# Output of a DFT surrogate

Compound; Symmetry; Functional; Remark; Result
amorphous Sn-In-Ga-Zn-O (cation ratio Sn:In:Ga:Zn = 68:11:11:10); -; ML-r2SCAN+rVV10; a learned potential made the glass; E_form -1.76 eV atom⁻¹
Ni2CdPb; Fm-3m; ML-r2SCAN+rVV10, quasi-harmonic to first order; -; α_V/3 at 300 K (r2SCAN) 20.2 ppm/K
Tb8Y4Si21(0001); R-3; ML-DFT-r2SCAN; -; work function φ 3.93 eV
single-layer MoSe2 supported on Pb (111); -; ML-r2SCAN+rVV10 with HSE06 band edges; this method failed a lab check; n-type Schottky barrier 0.48 eV